Crystal  Space group  System  Method  Isochoric heat capacity [MJ/(m³ K)]
calcium thiogallate  #70  calculated at 300 K  ML-DFT-r2SCAN  1.68
V5Ag3Au2C10O30  #2  calculated at 300 K  ML-r2SCAN+U  2.20